Approximate values from a learned model for real and hypothetical materials (not calculations)

| formula | symmetry | functional | elastic tensor component C13 [GPa] |
|---|---|---|---|
| Ag4ZnAl3 | Imm2 | ML-r2SCAN | 74 |
| Si16BiAs3 | C2 | ML-r²SCAN+rVV10 | 38 |
| MnAl3 | C2/c | ML-r²SCAN+U | 38 |
| CaNiPt | Cmcm | ML-r2SCAN | 79 |
| La2VCuGe2Se5 | R-3m | ML-r²SCAN+rVV10 | 41 |
| BaCuO2 | P4/mmm | ML-r2SCAN | 48 |
| ZrBe4Ga2 | P42/mnm | ML-r2SCAN | 61 |
| ZnCo4Pd6Pt | Cmmm | ML-r2SCAN | 146 |
| Ba9Ca6Mg4Al11Zn9 | C2/m | ML-r2SCAN | 17 |
| La2NbAg3Si4 | P-4m2 | ML-r2SCAN | 76 |
| MgPd3Ga2 | Pmc21 | ML-r2SCAN | 95 |
| Th2Mg4Zn3PdRh4 | P31m | ML-r2SCAN | 80 |
| Mg7Ga2 | P-31m | ML-r2SCAN | 29 |
| Sn2Ir2Ge2B | Fmmm | ML-r2SCAN | 83 |
| RaIn2Ga2Se7 | P21 | ML-r²SCAN+rVV10 | 20 |
| Na4CeMo4O16 | I41/a | ML-r2SCAN | 35 |
| La6Zn8Cu2SnRh2Au3 | Cmmm | ML-r2SCAN | 65 |
| NdMg2Nb2Ni3Ir4 | Cm | ML-r2SCAN | 130 |
| Ca2Ir2Al3Ga | Cm | ML-r2SCAN | 40 |
| Y2Ni3PdAg4 | P-4m2 | ML-r2SCAN | 93 |
| CrSeS | P3m1 | ML-r²SCAN+rVV10 | 24 |
| yttrium hydride oxide | P-6m2 | ML-r2SCAN | 75 |
| PbGeSe | P21/m | ML-r²SCAN+rVV10 | 21 |
| MoB2S4 | R3 | ML-r²SCAN+rVV10 | 9 |